Neural-network predictions for known or invented materials (not calculations)

[ML-r²SCAN] a-Al₂O₃ covered by crystalline Rh₃Zr, interfacial oxygen 4.5 nm⁻² (remark: a learned potential made the glass; this method failed a lab check): effective gate work function φm,eff = 4.9 eV
[ML-r²SCAN] a-ZrO₂ covered by Ta₃Sr (remark: a learned potential made the glass; this method failed a lab check): effective gate work function φm,eff = 3.5 eV
[ML-r²SCAN] a-Al₂O₃ covered by crystalline Ta₃Ni, interfacial oxygen 4.5 nm⁻² (remark: a learned potential made the glass; this method failed a lab check): effective gate work function φm,eff = 4.1 eV
[ML-r²SCAN] a-Al₂O₃ covered by Ti₃Hf, interfacial oxygen 2 nm⁻² (remark: a learned potential made the glass; this method failed a lab check): effective gate work function φm,eff = 3.7 eV
[ML-r²SCAN] a-Al₂O₃ covered by crystalline PbNi (remark: a learned potential made the glass; this method failed a lab check): effective gate work function φm,eff = 4.2 eV
[ML-r²SCAN] a-HfO₂ covered by crystalline Hf₃TiC₄, interfacial oxygen 2 nm⁻² (remark: a learned potential made the glass; this method failed a lab check): effective gate work function φm,eff = 3.6 eV
[ML-r²SCAN] a-HfO₂ covered by AgIr (remark: a learned potential made the glass; this method failed a lab check): effective gate work function φm,eff = 4.1 eV
[ML-r²SCAN] a-HfO₂ covered by crystalline Nb₃Mn (remark: a learned potential made the glass; this method failed a lab check): effective gate work function φm,eff = 3.8 eV
[ML-r²SCAN] a-HfO₂ covered by Ga₃La (remark: a learned potential made the glass; this method failed a lab check): effective gate work function φm,eff = 3.4 eV
[ML-r²SCAN] a-ZrO₂ covered by W₃Y, interfacial oxygen 2 nm⁻² (remark: a learned potential made the glass; this method failed a lab check): effective gate work function φm,eff = 3.6 eV
[ML-r²SCAN] a-HfO₂ covered by crystalline Ta₃ZrC₄ (remark: a learned potential made the glass; this method failed a lab check): effective gate work function φm,eff = 3.9 eV
[ML-r²SCAN] a-SiO₂ covered by TiLa (remark: a learned potential made the glass; this method failed a lab check): effective gate work function φm,eff = 3.1 eV
[ML-r²SCAN] a-HfO₂ covered by crystalline MoPd (remark: a learned potential made the glass; this method failed a lab check): effective gate work function φm,eff = 4.4 eV
[ML-r²SCAN] a-HfSiO₄ covered by Ru₃Ga (remark: a learned potential made the glass; this method failed a lab check): effective gate work function φm,eff = 4.6 eV
[ML-r²SCAN] a-ZrO₂ covered by crystalline Ta₃TiN₄ (remark: a learned potential made the glass; this method failed a lab check): effective gate work function φm,eff = 4.0 eV
[ML-r²SCAN] a-Al₂O₃ covered by Ba₃Re (remark: a learned potential made the glass; this method failed a lab check): effective gate work function φm,eff = 3.2 eV
[ML-r²SCAN] a-SiO₂ covered by crystalline TaN (remark: a learned potential made the glass; this method failed a lab check): effective gate work function φm,eff = 4.8 eV
[ML-r²SCAN] a-HfSiO₄ covered by crystalline Mo, interfacial oxygen 4.5 nm⁻² (remark: a learned potential made the glass; this method failed a lab check): effective gate work function φm,eff = 4.5 eV
[ML-r²SCAN] a-HfO₂ covered by Fe₃Cu (remark: a learned potential made the glass; this method failed a lab check): effective gate work function φm,eff = 4.1 eV
[ML-r²SCAN] a-HfO₂ covered by crystalline V₃AlN₄ (remark: a learned potential made the glass; this method failed a lab check): effective gate work function φm,eff = 3.8 eV
[ML-r²SCAN] a-Al₂O₃ covered by Zn₃Cr (remark: a learned potential made the glass; this method failed a lab check): effective gate work function φm,eff = 3.8 eV
[ML-r²SCAN] a-HfO₂ covered by Mo₃Ti, interfacial oxygen 7 nm⁻² (remark: a learned potential made the glass; this method failed a lab check): effective gate work function φm,eff = 4.2 eV
[ML-r²SCAN] a-HfSiO₄ covered by W₃Zr, interfacial oxygen 7 nm⁻² (remark: a learned potential made the glass; this method failed a lab check): effective gate work function φm,eff = 4.2 eV
[ML-r²SCAN] a-HfO₂ covered by crystalline Nb₃AlN₄ (remark: a learned potential made the glass; this method failed a lab check): effective gate work function φm,eff = 4.0 eV